Estimates from a network trained on simulations (not simulated directly).

ML-r²SCAN run on infinite-layer CaCuO₂ finished: phonon free energy Fph(600 K) = -68 meV per atom